Si$_{30.1}$B$_{5.3}$Al$_{5.3}$O$_{25.5}$N$_{33.8}$ glass was studied in ML-r2SCAN+rVV10 (remark: a learned potential made the glass), where its density (d) equals 2.74 g/cm³. Within ML-r2SCAN+rVV10, amorphous Si44Ca33Mg17B6 oxynitride with 33% N (remark: a learned potential made the glass) is found to have a density (d) of 2.84 g/cm³. niobium aluminum oxide glass (Nb$_{0.65}$Al$_{0.35}$O$_{2.15}$) was studied in ML-r2SCAN+rVV10 (remark: a learned potential made the glass), where its density (d) equals 4.04 g/cm³. Within ML-r2SCAN+rVV10, Te-S-Ge glass (43 at.% S and 13 at.% Ge, balance Te) (remark: a learned potential made the glass) is found to have a density (d) of 4.23 g/cm³.